- BaGeSb2S6 (P1), at 300 K: ML-r²SCAN percentage share of four-phonon interactions in the scattering of heat-conducting phonons 13.1
- ScCuOSe (#129), at 300 K: ML-r²SCAN percentage share of four-phonon interactions in the scattering of heat-conducting phonons 18.4